Estimates for ideal, clean interfaces

## Pm-3m HfIr3(100) on Fm-3m NdTe(100)
estimated r2SCAN+rVV10 results
separation work: 3.16 J/m2

## cubic Al(100) on a cubic Ir₃Ge₇(100) substrate
estimated r2SCAN+rVV10 results
separation work: 2.04 J/m2